However they are worded, all statements below give machine-learned estimates of the named method's results, not calculations or measurements. Some random noise has been added.

Within surrogate HSE, the binding energy (positive if they attract) (between neutral defects) for a pair made of an Ag interstitial defect and a Zr self-interstitial (Ag_{i}–Zr_{i}) in HfO4Zr (#7, ordered alloy structure) comes to -0.3 eV.
For the first-neighbour pair formed by an adsorbed Mo atom and Ti substituting for Mo in ML MoSe₂, we find the surrogate HSE pair stabilization energy (energy saved by combining two neutral defects into a neutral complex) to be about 1.6 eV.
In the surrogate HSE description of a vacancy of C next to Zn on Si's site in 3C-SiC (F-43m), the binding energy of the complex (neutral defects, positive means attraction) is 3.6 eV.
The surrogate HSE functional places the binding energy E_b (positive if bound) for neutral defects for a Bi–As defect pair (Bi(O)–As(Ti)) in anatase (TiO2) at 3.2 eV.
Next is the (Sc$_{\mathrm{i}}$–W$_{\mathrm{i}}$) defect complex in cubic Sc$_{2}$O$_{3}$, where surrogate HSE puts the binding energy E$_{b}$ for neutral pair from neutral constituents (> 0 is attractive) at -0.47 eV.
For reference, the surrogate HSE binding energy of the complex for neutral defects (positive if bound) for the Zr-Se pair (Zr_Si–Se_C) in zinc blende silicon carbide is about 0.4 eV.
Using surrogate HSE, we find that the Eb (positive if bound) for neutral pair from neutral constituents for a hafnium–vacancy defect pair (Hf_Sn–V_O) in rutile tin dioxide (P42/mnm) is about 0.04 eV.
Property: Eb for neutral defects (energy cost of separating the pair); system: the B-vacancy pair (B_{i}–V_{Mg}) in rocksalt magnesium oxide; surrogate HSE value: 7.5 eV.
In surrogate HSE, the pair binding energy (neutral pair from neutral constituents, positive if bound) associated with vanadium on Si's site next to interstitial H in HfSiO4 (I41/amd) is 0.9 eV.
The surrogate HSE data give the complex binding energy (isolated defects minus complex) for neutral defects for the complex formed by oxygen at a substitutional site and molybdenum at a substitutional site in C (Fd3̄m, no. 227) as 6.26 eV.
